All values below are estimates from a machine-learned model of what the named method would give, not calculations or measurements. Some random noise has been added.

Estimated r2SCAN predicts the interface segregation energy (lowest-energy interface site minus semiconductor bulk site) for Te on a host lattice site at the plane of contact between Cr and Si(001) (remark: an idealized interface) to be about -1.3 eV.
In the case of the Be_Ge substitutional defect at the interface between Mo3Ge and Ge(001) (remark: an idealized interface), the segregation energy (best interface site versus semiconductor bulk, negative values favour pile-up) from estimated r2SCAN is -0.75 eV.
For Cr3Ga (relaxed from COD 1524415) on Si(111) with N at a site normally held by Si at the interface (remark: an idealized interface), estimated r2SCAN gives the bulk-to-interface segregation energy as -2.07 eV.
When the Mn_i defect where Zr5Ge3 meets Si(001) (remark: an idealized interface) is treated with estimated r2SCAN, the segregation energy per dopant atom is -2.6 eV.
The segregation energy (minimum dopant energy over interface sites minus its energy within the semiconductor) for the Na interstitial at the buried interface of NbIr-covered Si(110) (remark: an idealized interface), according to estimated r2SCAN, is -1.79 eV.
What does estimated r2SCAN give for the best-site segregation energy (interface minus semiconductor interior) of the ScCu/Si(001) interface with Sn on a host lattice site (remark: an idealized interface)? -0.2 eV.
For a substitutional Ge atom at the interface of YSb (rock salt) on Si(001) (remark: an idealized interface), the segregation energy (energy change on moving the dopant from inside the semiconductor to its most stable interface site) at the estimated r2SCAN level of theory is -0.3 eV.
According to estimated r2SCAN, the best-site segregation energy (interface minus semiconductor interior) for a single Pt interstitial at the interface of Ag on Ge(111) (remark: an idealized interface) equals -1.1 eV.
For a single C atom replacing Si at the buried interface of RuO2 (rutile type)-covered SiGe(001) (remark: an idealized interface), the estimated r2SCAN segregation energy per atom (most stable interface position minus a position inside the semiconductor) is -0.20 eV.
